{"formula": "potassium lead chloride (K2PbCl6)", "sg": "Fm-3m, cubic", "xc": "ML-DFT-HSE06", "optical dielectric constant": 3.0}
{"formula": "B3InLi4Mg8Se16", "sg": "P-4m2, tetragonal", "case": "temperature: 300", "xc": "ML-DFT-r2SCAN", "κ_L (avg., isotopically pure, 300 K, r2SCAN-BTE) [W/(m K)]": 6}
{"formula": "copper tin telluride (CuSnTe)", "sg": "Pca21, orthorhombic", "xc": "ML-DFT-r2SCAN", "remark": "without LO-TO splitting", "top zone-centre optical mode [1/cm]": 172}
{"formula": "Sr3Al3Ge2SbO14", "sg": "P321", "case": "Sn on Sr's site, in the growth that favours it most", "xc": "ML-r2SCAN with HSE06 band edges", "remark": "further charges may be stable", "E_form (E_F at midgap) [eV]": 1.2}
{"formula": "LaMgIr6 intermetallic", "sg": "P4/mmm, tetragonal", "xc": "ML-DFT-r2SCAN", "Drude plasma energy ħΩ_p [eV]": 4.2}
{"formula": "Ca2RuGa3", "sg": "R-3m", "case": "(10-11) surface", "xc": "ML-DFT-r2SCAN", "surface energy γ [J/m^2]": 1.0}
{"formula": "Mg7Ti21AlCr2Se46", "sg": "P-3m1", "xc": "ML-r2SCAN+rVV10", "formation enthalpy [eV per atom]": -1.3}
{"formula": "Ba2NF (10-14) [R-3m] covered by K2S (111) [Fm-3m]", "xc": "ML-r2SCAN+rVV10", "remark": "this method failed a lab check", "work of separation [J/m^2]": 0.4}